Output of a DFT surrogate for materials that may not exist (not calculations):

formula & symmetry & case & functional & remark & result \\
\hline
SrMg2Sb2 (0001) [P-3m1]/SrSe (100) [Fm-3m] & - & - & ML-r2SCAN+rVV10 & this method failed a lab check & interfacial work of separation 0.71 J/m2 \\
triclinic Au1 Ba4 O16 Zr11 (011) surface & P1, No. 1 & - & ML-r2SCAN meta-GGA & - & E_surf 1.02 J/m2 \\
RbPrSe2 (10-11) [R-3m]/ZnS (10-10) [P63mc] [4H polytype] interface & - & - & ML-r2SCAN+rVV10 with HSE06 band edges & 4f levels left out & valence-band offset (RbPrSe2 minus ZnS) 0.72 eV \\
tetragonal Co14 Cu19 Ge1 In7 V7 & I-42m, No. 121 & - & ML-r2SCAN, quasi-harmonic to first order & - & average linear CTE at room temperature (r2SCAN) 12.4 10⁻⁶/K \\
Hf4MoC4 & I4/m & (001) surface & ML-r2SCAN meta-GGA & - & E_surf 1.93 J/m2 \\
amorphous Si52Hf48 oxynitride with 62% N & - & - & ML-r2SCAN+rVV10 & a learned potential made the glass & material density 6.54 g/cc \\
melt-quenched amorphous Si–Ti–Al–O–N (21.7 at.% Si, 15.1 at.% Ti, 1.9 at.% Al, 30.6 at.% O and 30.6 at.% N) & - & - & ML-r2SCAN with HSE06's shift & a learned potential made the glass; this method failed a lab check & estimated Tauc band gap 3.36 eV \\
cubic Ag1 Br6 Rb2 Rh1 & Fm-3m, No. 225 & - & ML-HSE06 hybrid DFT & - & estimated Eg 1.64 eV \\
trigonal Al1 Bi1 O8 V2 & P-3m1, No. 164 & - & ML-r2SCAN meta-GGA & - & E_f -2.43 eV/atom \\
monoclinic Ce1 Na3 S6 Y2 (20-1) surface & C2/m, No. 12 & - & ML-r2SCAN meta-GGA & - & VBM depth below vacuum 2.58 eV \\
RhSi3 on an a-ZrO2 substrate & - & - & ML-r2SCAN meta-GGA & a learned potential made the glass & unrelaxed work of separation 1.97 J/m2 \\
melt-quenched amorphous GaSiSbSe (atomic ratio Ga:Si:Sb:Se = 8:21:14:57) & - & - & ML-HSE06 hybrid DFT & a learned potential made the glass & estimated bandgap without tail states 2.29 eV \\